# Output of a DFT surrogate for materials that may not exist (not calculations)

Within ML-r²SCAN+rVV10, monoclinic V2Te3Se (space group Pm) is found to have an rms Fermi velocity ⟨v_F²⟩^(1/2) of 3.42 ×10⁵ m/s.
monoclinic Mg-Zn-Ni-Sn compound Mg5ZnNi3Sn (space group C2/m) was studied in ML-PBEsol, where its density equals 4.95 g/cm^3.